RhW on top of a-SiO2 by ML-DFT (r2SCAN) (remark: a learned potential made the glass) → work of separation with slabs frozen at the interface geometry 0.97 J m-2